# A fitted model's guesses for materials that may not exist

[an ML model of a dielectric-dependent hybrid+SOC] Ca₀.₅Pb₀.₅HfO₃–SrHf₀.₂₅Sn₀.₇₅O₃ heterointerface, coherently strained to (001)-oriented SrHfO₃ (remark: this method failed a lab check): conduction-band edge of SrHf₀.₂₅Sn₀.₇₅O₃ above that of Ca₀.₅Pb₀.₅HfO₃ = -0.79 eV